- O$_{12}$Zn$_{23}$ [P222], (010) surface plane: ML-r2SCAN adsorption energy of H2O by r2SCAN -0.84 eV
- BaHf$_{x}$Ge$_{1-x}$O$_{3}$ (x = 0.75)–BaSn$_{x}$Ti$_{1-x}$O$_{3}$ (x = 0.25) heterointerface grown on LaYO$_{3}$(001): an ML model of a dielectric-dependent hybrid with spin–orbit coupling (remark: this method failed a lab check) hole barrier from the first layer into the second -0.39 eV
- Na$_{2}$SiO$_{2}$(OH)$_{2}$·4H$_{2}$O [P$\bar{1}$], Pm substitutional on Na (Pm$_\text{Na}$), in the growth limit that most favours this defect: ML-r2SCAN+rVV10 with HSE06 band edges (remark: further charges may be stable) formation energy with Fermi level in mid gap 3.22 eV
- AsF$_{6}$In [R$\bar{3}$]: ML-r2SCAN electronic permittivity by r2SCAN 2.53